crystal; method; interface dipole [eV]
Pbcn Mo₂C (010)/F-43m TiPtSn (110); ML-r²SCAN+rVV10; 0.05
P-3m1 HfS₂ (0001)/I-42d CuGaS₂ (110); ML-r²SCAN+rVV10; 0.01
I4/mcm TiSb₂ (101)/I-42d ZnSiAs₂ (110); ML-r²SCAN+rVV10; -0.42
I4/mmm Sr2TiO4(001) on R-3m BaNiF6(11-20); ML-r²SCAN+rVV10; -2.86
P63/mmc BaAgSb(0001) on R-3m BaSiF6(11-20); ML-r²SCAN+rVV10; -0.42
Pnma Ru₄Si₃ (001)/Cmcm CaPtO₃ (010); ML-r²SCAN+rVV10; 0.46
Fm-3m Co₂MnGe (110)/Pm-3m CsCl (110); ML-r²SCAN+rVV10; 1.93
Pm-3m LaPb3(100) on Fm-3m GeTe(110), fit 2; ML-r²SCAN+rVV10; -1.24